Surrogate-model predictions

Task: estimate the surrogate HSE06 hybrid DFT result for the carbon–tungsten complex (CO–WHf) in monoclinic hafnium(IV) oxide (#14) (remark: shallow levels aren't counted).
Answer: (2-/-) double acceptor level above the valence band 4.77 eV

Q: What does surrogate HSE06 hybrid DFT give for Ta on Ga's site next to interstitial Ga in wurtzite GaN (P63mc) (remark: shallow levels aren't counted)?
A: The (0/+) donor level below the conduction band is 0.16 eV.

Q: What does ML-predicted r2SCAN meta-GGA give for interstitial manganese (Mnᵢ) diffusion in carborundum (SiC) (#186) (4H, q = 0)?
A: The migration barrier is 2.28 eV.